Estimated by a model fitted to DFT

Calculations on NiSi(011) with an Al(111) overlayer with surrogate r2SCAN+rVV10 (remark: this method has passed no lab check, and failed one on pairs that react) yield a work of separation of 2.33 J/m².

With surrogate r2SCAN+rVV10, we obtain for Ni<sub>3</sub>Si(110) grown on Nb<sub>2</sub>O<sub>5</sub>(100) (remark: this method failed a lab check: work of separation) a work of separation of 1.89 J/m².

Calculations on Pb(001) on GaPO4(01−12) (berlinite structure) with surrogate r2SCAN+rVV10 (remark: this method failed a lab check: a work of adhesion's change between two substrates) yield a work of separation of 0.33 J/m².

With surrogate r2SCAN+rVV10, we obtain for In(001) grown on BaZnOS(110) (remark: this method failed a lab check: work of separation) a work of separation of 0.98 J/m².

With surrogate r2SCAN+rVV10, we obtain for Cd(0001) grown on LaOF(101) (remark: this method failed a lab check: work of separation) a work of separation of 0.47 J/m².

Calculations on TiAl(001) grown on Ti<sub>3</sub>InN(100) with surrogate r2SCAN+rVV10 yield a work of separation of 3.82 J/m².

With surrogate r2SCAN+rVV10, we obtain for Sr<sub>2</sub>Ru<sub>3</sub>O<sub>10</sub>(100) grown on PtSb(10-10) a work of separation of 1.18 J/m².

Calculations on TiSi<sub>2</sub>(010) (Cmcm) grown on ScNi<sub>2</sub>(100) with surrogate r2SCAN+rVV10 yield a work of separation of 4.45 J/m².

Calculations on TiSi(110) grown on LiTl(100) with surrogate r2SCAN+rVV10 yield a work of separation of 1.52 J/m².

With surrogate r2SCAN+rVV10, we obtain for Fe<sub>2</sub>O<sub>3</sub>(0001) grown on Ca<sub>2</sub>Si(100) a work of separation of 3.21 J/m².

Calculations on Fe(100) grown on Bi<sub>2</sub>O<sub>2</sub>S(011) with surrogate r2SCAN+rVV10 (remark: this method failed a lab check: work of separation) yield a work of separation of 1.83 J/m².

Calculations on RbO(013) grown on ZnSe(110) with surrogate r2SCAN+rVV10 yield a work of separation of 0.21 J/m².

Calculations on Pm-3m Cu3Au(110) on P-6m2 MoP(10-11) with surrogate r2SCAN+rVV10 yield a work of separation of 3.05 J/m².

With surrogate r2SCAN+rVV10, we obtain for ZrSi(111) with a Zr(0001) overlayer (remark: this method has passed no lab check, and failed one on pairs that react) a work of separation of 3.4 J/m².

Calculations on Ta<sub>2</sub>AlC(0001) grown on La<sub>4</sub>Ti<sub>3</sub>O<sub>12</sub>(01-12) with surrogate r2SCAN+rVV10 (remark: this method failed a lab check: work of separation) yield a work of separation of 1.72 J/m².

Calculations on CuAu(101) on MoO2(010) (tugarinovite structure) with surrogate r2SCAN+rVV10 (remark: this method has passed no lab check, and failed one on pairs that react) yield a work of separation of 0.85 J/m².

With surrogate r2SCAN+rVV10, we obtain for YP(100) grown on AlP(100) (remark: this method failed a lab check: work of separation) a work of separation of 1.39 J/m².

Calculations on VRh<sub>3</sub>(110) grown on Sr<sub>2</sub>Si(100) with surrogate r2SCAN+rVV10 (remark: this method failed a lab check: work of separation) yield a work of separation of 2.82 J/m².

With surrogate r2SCAN+rVV10, we obtain for WSi<sub>2</sub>(110) grown on Cs<sub>2</sub>S<sub>3</sub>(110) (remark: this method failed a lab check: work of separation) a work of separation of 0.79 J/m².

With surrogate r2SCAN+rVV10, we obtain for TmAu(100) grown on RbF(100) (remark: this method failed a lab check: work of separation) a work of separation of 0.57 J/m².

Calculations on Nb<sub>3</sub>B<sub>2</sub>(111) grown on YSi(111) with surrogate r2SCAN+rVV10 yield a work of separation of 3.02 J/m².

Calculations on Pnma SrCaSi(001) on C2/c NdNbO4(22-1) with surrogate r2SCAN+rVV10 yield a work of separation of 1.31 J/m².

Calculations on P4/nmm AcOBr(001) on Pm-3m KMgF3(100) with surrogate r2SCAN+rVV10 yield a work of separation of 0.25 J/m².

Calculations on TmAu(110) grown on Y<sub>3</sub>Al<sub>5</sub>O<sub>12</sub>(110) with surrogate r2SCAN+rVV10 (remark: this method failed a lab check: work of separation) yield a work of separation of 2.17 J/m².

With surrogate r2SCAN+rVV10, we obtain for LaRu<sub>2</sub>(110) grown on MgBe<sub>2</sub>N<sub>2</sub>(10-11) (remark: this method failed a lab check: work of separation) a work of separation of 1.66 J/m².

Calculations on Fd-3m TiW(100) [bcc (100)] on Fm-3m TaC(100) with surrogate r2SCAN+rVV10 yield a work of separation of 5.14 J/m².

Calculations on BaF<sub>2</sub>(111) with a Zn(0001) overlayer with surrogate r2SCAN+rVV10 (remark: this method failed a lab check: a work of adhesion's change between two substrates) yield a work of separation of 0.36 J/m².

Calculations on FePt(101) grown on Ir(110) with surrogate r2SCAN+rVV10 yield a work of separation of 4.34 J/m².

Calculations on P63/mmc Mg(0001) on Pm-3m HfIr3(111) with surrogate r2SCAN+rVV10 yield a work of separation of 3.04 J/m².

Calculations on F-43m ZnS(100) on Cmcm InPO4(011) with surrogate r2SCAN+rVV10 yield a work of separation of 1.4 J/m².

Calculations on Zr<sub>5</sub>Te<sub>6</sub>(10-11) grown on PbF<sub>2</sub>(110) with surrogate r2SCAN+rVV10 (remark: this method failed a lab check: work of separation) yield a work of separation of 0.63 J/m².

With surrogate r2SCAN+rVV10, we obtain for Mo<sub>2</sub>C(010) grown on MgF<sub>2</sub>(110) (remark: this method failed a lab check: work of separation) a work of separation of 0.88 J/m².